Machine-learning estimates, not calculations

At the surrogate DFT (r2SCAN) level, Ta_i migration in zinc-blende GaAs (space group F-43m, #216) (+1 charge state) shows a migration barrier of 1.64 eV. According to estimated hybrid DFT (HSE06), W_i migration in zinc-blende ZnS (space group F-43m, #216) (+1 charge state) has a migration barrier of 1.12 eV. At the ML-estimated hybrid DFT (HSE06) level, Ta_i migration in wurtzite BeO (space group P63mc, #186) (+3 charge state) shows a migration barrier of 2.19 eV. At the ML-predicted DFT (r2SCAN) level, Sr migration by the vacancy mechanism in Al2O3 (space group R-3c) (corundum, on Al's site, paired with a vacancy of Al, charge -4) shows a migration barrier of 2.69 eV. At the estimated DFT (r2SCAN) level, V_N-mediated K_N diffusion in WC-type TaN (space group P-6m2, #187) shows a migration barrier of 4.29 eV. At the surrogate DFT (r2SCAN) level, O migration by the vacancy mechanism in ZnTe (space group F-43m) (zinc-blende, on Te's site, paired with a vacancy of Te, charge 0) shows a migration barrier of 2 eV. At the ML-estimated DFT (r2SCAN) level, Mn_i migration in rhombohedral LaAlO3 (space group R-3c, #167) (+2 charge state) shows a migration barrier of 1.41 eV. According to surrogate DFT (r2SCAN), interstitial vanadium diffusion in 3C-SiC (space group F-43m, #216) (+2 charge state) has a migration barrier of 3.08 eV.